ML estimates (not first-principles results)

Calculations on the Ca–Nb antisite pair in CaNb2O6 (calcium metaniobate) (Amm2) (charge: 0) with ML-r²SCAN yield a defect formation energy E_form of a closely spaced antisite pair of 2.6 eV. With ML-r²SCAN, we obtain for the Ni–Cu antisite pair in NiCu (P4/mmm) (charge: 0) a defect formation energy E_form of a closely spaced antisite pair of 0.1 eV. Calculations on the Ag–Co antisite pair in CoAg3PdF8 (P-1) (charge: 0) with ML-r²SCAN yield a defect formation energy E_form of a closely spaced antisite pair of 0.5 eV. Calculations on the In–Zr antisite pair in Zr2In3 (Fdd2) (charge: 0) with ML-r²SCAN yield a defect formation energy E_form of a closely spaced antisite pair of 2.0 eV. With ML-r²SCAN, we obtain for Au and Po on each other's sites in Sc7Au2Po2 (P-1) (charge: 0) a defect formation energy E_form of a closely spaced antisite pair of 0.8 eV. Calculations on the Ba–Si antisite pair in Ba2SiO4 (barium orthosilicate) (Pnma) (charge: 0) with ML-r2SCAN+U yield a defect formation energy E_form of a closely spaced antisite pair of 7.6 eV. Calculations on Pt and C on each other's sites in Pt3C (Fm-3m) (charge: 0) with ML-r²SCAN yield a defect formation energy E_form of a closely spaced antisite pair of 2.0 eV. Calculations on the Cd–Sn antisite pair in BaCdGa6SnO13 (C2/c) (charge: 0) with ML-r²SCAN yield a defect formation energy E_form of a closely spaced antisite pair of 1.1 eV. With ML-r2SCAN+rVV10, we obtain for Sb and Cs on each other's sites in Cs8SnSb4 (Fd-3m) (charge: 0) a defect formation energy E_form of a closely spaced antisite pair of 2.2 eV. Calculations on the Ga–Sn antisite pair in Ga6AuSn2 (C2/c) (charge: 0) with ML-r²SCAN yield a defect formation energy E_form of a closely spaced antisite pair of 0.0 eV. With ML-r²SCAN, we obtain for Ge and Sr on each other's sites in Sr3ZrZnGe3O12 (R-3m) (charge: 0) a defect formation energy E_form of a closely spaced antisite pair of 4.4 eV. With ML-r²SCAN, we obtain for Sc and Si on each other's sites in Sc2GeSi (P21/m) (charge: 0) a defect formation energy E_form of a closely spaced antisite pair of 4.2 eV. Calculations on the Hf–Mn antisite pair in Mn2HfSe4 (P4_122) (charge: 0) with ML-r²SCAN yield a defect formation energy E_form of a closely spaced antisite pair of 0.3 eV. With ML-r²SCAN, we obtain for Nb and Mn on each other's sites in Nb3Mn (Pm-3n) (charge: 0) a defect formation energy E_form of a closely spaced antisite pair of 0.4 eV. With ML-r²SCAN, we obtain for the Co–B antisite pair in LuCo4B4 (P4_2/n) (charge: 0) a defect formation energy E_form of a closely spaced antisite pair of 2.6 eV. With ML-r2SCAN+rVV10, we obtain for Ag and Zn on each other's sites in Zn4Si3Ag8SnSe16 (P-1) (charge: 0) a defect formation energy E_form of a closely spaced antisite pair of 0.2 eV. Calculations on the Co–Sc antisite pair in ScCoSi2 (Amm2) (charge: 0) with ML-r²SCAN yield a defect formation energy E_form of a closely spaced antisite pair of 3.5 eV. Calculations on the Si–Zr antisite pair in Zr3SiO (Cmcm) (charge: 0) with ML-r²SCAN yield a defect formation energy E_form of a closely spaced antisite pair of 5.3 eV. With ML-r²SCAN, we obtain for the Cu–Mg antisite pair in CaMgCu2 (I4/m) (charge: 0) a defect formation energy E_form of a closely spaced antisite pair of 0.7 eV. Calculations on the Ni–Si antisite pair in CaNiSi3 (I4mm) (charge: 0) with ML-r²SCAN yield a defect formation energy E_form of a closely spaced antisite pair of 0.8 eV. Calculations on the S–Hf antisite pair in Li4HfS4 (Pnma) (charge: 0) with ML-r2SCAN+rVV10 yield a defect formation energy E_form of a closely spaced antisite pair of 5.2 eV. Calculations on the Zn–Co antisite pair in Co4ZnAl5 (P4/mmm) (charge: 0) with ML-r²SCAN yield a defect formation energy E_form of a closely spaced antisite pair of 0.8 eV. With ML-r2SCAN+rVV10, we obtain for the Pt–Si antisite pair in Pt2Si3 (R-3m) (charge: 0) a defect formation energy E_form of a closely spaced antisite pair of 1.7 eV. Calculations on the Sc–As antisite pair in Sc3AsO7 (C222_1) (charge: 0) with ML-r²SCAN yield a defect formation energy E_form of a closely spaced antisite pair of 1.7 eV. With ML-r²SCAN, we obtain for the Ti–Bi antisite pair in BiTi2O (Cmmm) (charge: 0) a defect formation energy E_form of a closely spaced antisite pair of 3.3 eV. Calculations on the Ge–B antisite pair in Ni2GeB (Pmn2_1) (charge: 0) with ML-r²SCAN yield a defect formation energy E_form of a closely spaced antisite pair of 2.1 eV. Calculations on the Ge–Pt antisite pair in PtGa2GeS4 (P1) (charge: 0) with ML-r2SCAN+rVV10 yield a defect formation energy E_form of a closely spaced antisite pair of 2.1 eV. With ML-r²SCAN, we obtain for K and Nb on each other's sites in KBaNbMoO6 (I4122) (charge: 0) a defect formation energy E_form of a closely spaced antisite pair of 5.1 eV. Calculations on the In–Sb antisite pair in InSb (indium antimonide) (Pnma) (charge: 0) with ML-r²SCAN yield a defect formation energy E_form of a closely spaced antisite pair of 1.1 eV. Calculations on the Ba–Sn antisite pair in BaSnN2 (I-42d) (charge: 0) with ML-r²SCAN yield a defect formation energy E_form of a closely spaced antisite pair of 4.6 eV. Calculations on the Ag–S antisite pair in argyrodite-type Ag8TiS6 (charge: 0) with ML-r²SCAN yield a defect formation energy E_form of a closely spaced antisite pair of 2.3 eV. Calculations on the Nb–Y antisite pair in Sr2YNbO6 (strontium yttrium niobate) (P2_1/c) (charge: 0) with ML-r²SCAN yield a defect formation energy E_form of a closely spaced antisite pair of 1.4 eV.